Machine-learning estimates for known or invented materials (not first-principles results).

SiTePdO5 (P2/m), absolute temperature 300 K by ML-r2SCAN → κ_L (isotopically pure) 6.9 W/m·K
TiSe2O6 (P2_1/c), absolute temperature 300 K by ML-r2SCAN → κ_L (isotopically pure) 1.55 W/m·K
AgFrF4 (Immm), absolute temperature 300 K by ML-r2SCAN → κ_L (isotopically pure) 0.80 W/m·K
TiNiSeO6 (P-31c), absolute temperature 300 K by ML-r²SCAN+U → κ_L (isotopically pure) 7.9 W/m·K